{"compound": "Ba2SO (10-14) surface", "space_group": "R-3m", "system": "from the bulk band edges", "method": "ML-HSE06", "ionization energy [eV]": 4.35}
{"compound": "Ca7Mg4In2Co9 (111) surface", "space_group": "Pmmm", "method": "an ML model of the study of adsorption in HSE06+D4 (starting from r2SCAN+rVV10's structures)", "O adsorption energy (HSE06+D4) [eV]": -2.03}
{"compound": "KTa0.5Nb0.5O3/BiYO3 heterojunction on BaSnO3(001)", "method": "an ML model of a dielectric-dependent hybrid + spin-orbit coupling", "remark": "this method failed a lab check", "VBM of KTa0.5Nb0.5O3 relative to BiYO3 [eV]": -0.69}
{"compound": "Si0.6875Ge0.25Sn0.0625/Si on Si0.03Ge0.97(110)", "method": "ML-HSE06 + spin-orbit coupling", "remark": "this method failed a lab check", "VBM of Si0.6875Ge0.25Sn0.0625 relative to Si [eV]": 0.19}
{"compound": "BeAlZnSbF10", "space_group": "P63/m", "method": "ML-r²SCAN", "total (electronic + ionic) dielectric constant": 9.9}
{"compound": "RhSbP (100) surface", "space_group": "P21/c", "method": "ML-r²SCAN", "surface energy [J m-2]": 1.05}
{"compound": "Sc2O3", "space_group": "Ia-3", "system": "Sc migration by the vacancy mechanism, charge: 3, path: the easiest", "method": "ML-HSE06 on a learned potential's paths", "migration barrier [eV]": 2.27}
{"compound": "crystalline PtZn on amorphous HfO2 with 7 O/nm² between them", "method": "ML-r²SCAN", "remark": "a learned potential made the glass; this method failed a lab check", "effective work function [eV]": 5.47}